Learned estimates of DFT results for real and hypothetical materials (not simulated directly):

Cs3NaSe2 (space group P63/mcm), native selenium interstitial by ML-HSE06 (remark: further charges may be stable) → (+/0) thermodynamic transition level above the valence band edge 0.3 eV